Estimates for ideal, clean interfaces

At the ML-r2SCAN+rVV10 level, a ScSe(100)/MoSi2(110) junction shows an interface separation energy of 1.95 J m⁻². At the ML-r2SCAN+rVV10 level, a Ni3Si(111)/LaSe(100) junction shows an interface separation energy of 2.24 J m⁻². According to ML-r2SCAN+rVV10, a BiGaO3(001)/BeAl2O4(101) junction has an interface separation energy of 2 J m⁻². According to ML-r2SCAN+rVV10, a Rh(100)/AgAlSe2(110) junction (remark: this method failed a lab check: work of separation) has an interface separation energy of 2.55 J m⁻². According to ML-r2SCAN+rVV10, Ag(001) on B-ended MgB2(10−14) (aluminium diboride structure) (remark: this method has passed no lab check, and failed one on pairs that react) has a work of interfacial separation per unit area of 1.79 J m⁻². According to ML-r2SCAN+rVV10, I-42d ZnSnP2(101) on I41/amd NbBO4(100) has an interface separation energy of 0.65 J m⁻². According to ML-r2SCAN+rVV10, the Ni(111)–BiOCl(001) (matlockite structure) interface (remark: this method failed a lab check: a work of adhesion's change between two substrates) has a work of interfacial separation per unit area of 0.52 J m⁻². At the ML-r2SCAN+rVV10 level, a LiZn(111)/ZnAs(001) junction (remark: this method failed a lab check: work of separation) shows an interface separation energy of 1.31 J m⁻².